Surrogate-model predictions

We ran ML-predicted r2SCAN+rVV10 on BaPd (010) deposited on BeS (110) (remark: this method failed a lab check: work of separation) and found that its ideal work of separation is 0.51 J/m2.
We ran ML-predicted r2SCAN+rVV10 on Pd7Se2 (001) deposited on Pt2Ge (10-10) and found that its ideal work of separation is 2.62 J/m2.
When P42/mnm CrO2(100) on Cmcm BaZnOS(110) is calculated with ML-predicted r2SCAN+rVV10 (remark: this method failed a lab check: work of separation), the ideal work of separation is 1.48 J/m2.
When Ga (111) deposited on Ni3Sn4 (20-1) is calculated with ML-predicted r2SCAN+rVV10, the ideal work of separation is 2.07 J/m2.
When Fd-3m La2Hf2O7(110) on F-43m DyNiSb(110) is calculated with ML-predicted r2SCAN+rVV10, the ideal work of separation is 0.98 J/m2.
We ran ML-predicted r2SCAN+rVV10 on Nb3Ge (100) deposited on β-Co (100) and found that its ideal work of separation is 4.27 J/m2.
We ran ML-predicted r2SCAN+rVV10 on Mo2B (001) deposited on Ba2MgWO6 (100) (remark: this method failed a lab check: work of separation) and found that its ideal work of separation is 3.32 J/m2.
When Fm-3m VN(100) on Pnnm RuP2(101) is calculated with ML-predicted r2SCAN+rVV10 (remark: this method failed a lab check: work of separation), the ideal work of separation is 1.64 J/m2.
We ran ML-predicted r2SCAN+rVV10 on BP (100) deposited on LiF (100) and found that its ideal work of separation is 0.32 J/m2.
When La(001) on Mo-ended SrMoO3(001) (cubic perovskite structure) is calculated with ML-predicted r2SCAN+rVV10 (remark: this method has passed no lab check, and failed one on pairs that react), the ideal work of separation is 2.27 J/m2.
When CuAl (001) deposited on ZrGe2 (010) is calculated with ML-predicted r2SCAN+rVV10, the ideal work of separation is 2.75 J/m2.
We ran ML-predicted r2SCAN+rVV10 on Al (111) on top of InTaO4 (010) (remark: this method failed a lab check: a work of adhesion's change between two substrates) and found that its ideal work of separation is 1.74 J/m2.
We ran ML-predicted r2SCAN+rVV10 on I4/mmm WSi2(110) on Pna21 ZnCl2(110) (remark: this method failed a lab check: work of separation) and found that its ideal work of separation is 0.97 J/m2.
We ran ML-predicted r2SCAN+rVV10 on CuGaO2 (01-12) deposited on SnF3 (110) and found that its ideal work of separation is 0.58 J/m2.
We ran ML-predicted r2SCAN+rVV10 on P42/mnm MoO2(100) on I4/mmm TaNi2(001) and found that its ideal work of separation is 2.21 J/m2.
We ran ML-predicted r2SCAN+rVV10 on LiI (110) deposited on SnF3 (110) and found that its ideal work of separation is 0.34 J/m2.
We ran ML-predicted r2SCAN+rVV10 on Th2N2Te (101) deposited on Sm2O2S (0001) and found that its ideal work of separation is 1.08 J/m2.
We ran ML-predicted r2SCAN+rVV10 on LuPd (100) deposited on Sm2O2S (0001) (remark: this method failed a lab check: work of separation) and found that its ideal work of separation is 2.13 J/m2.
We ran ML-predicted r2SCAN+rVV10 on Pm-3m CoGa(110) on I4/mcm W2B(001) and found that its ideal work of separation is 4.64 J/m2.
We ran ML-predicted r2SCAN+rVV10 on Ti3AlC2 (0001) deposited on B6O (01-12) (remark: this method failed a lab check: work of separation) and found that its ideal work of separation is 4.44 J/m2.
We ran ML-predicted r2SCAN+rVV10 on Ti2AlN (0001) deposited on SrPd5 (10-10) and found that its ideal work of separation is 4.98 J/m2.
When I4/mcm Ta2B(101) on Pnma Ir3Si4(100) is calculated with ML-predicted r2SCAN+rVV10, the ideal work of separation is 5.07 J/m2.
We ran ML-predicted r2SCAN+rVV10 on t-HfO2 (101) deposited on LaN (100) and found that its ideal work of separation is 1.02 J/m2.
We ran ML-predicted r2SCAN+rVV10 on LiZn (111) deposited on Cu2SnTe3 (101) and found that its ideal work of separation is 1.37 J/m2.
When AlTi4N3 (0001) deposited on ScS (100) is calculated with ML-predicted r2SCAN+rVV10, the ideal work of separation is 2.44 J/m2.
We ran ML-predicted r2SCAN+rVV10 on ZnWO4 (010) deposited on BaSnF6 (01-12) and found that its ideal work of separation is 0.65 J/m2.
When cubic La2O3 (110) deposited on RuSb2 (110) is calculated with ML-predicted r2SCAN+rVV10, the ideal work of separation is 0.8 J/m2.
When tetragonal GeO2 (100) deposited on K2PtS2 (001) is calculated with ML-predicted r2SCAN+rVV10, the ideal work of separation is 0.49 J/m2.
We ran ML-predicted r2SCAN+rVV10 on body-centered cubic W (100) deposited on ZrCoBi (100) (remark: this method failed a lab check: work of separation) and found that its ideal work of separation is 3.69 J/m2.
When P4/mmm TiAlN2(110) [rock salt (100)] on I4/mcm Ta2B(001) is calculated with ML-predicted r2SCAN+rVV10, the ideal work of separation is 3.46 J/m2.
When VNi3 (001) deposited on SiO2 (001) [I-42d] is calculated with ML-predicted r2SCAN+rVV10 (remark: this method failed a lab check: work of separation), the ideal work of separation is 3.29 J/m2.
We ran ML-predicted r2SCAN+rVV10 on Ti3Al (20-21) deposited on Na (111) and found that its ideal work of separation is 1.19 J/m2.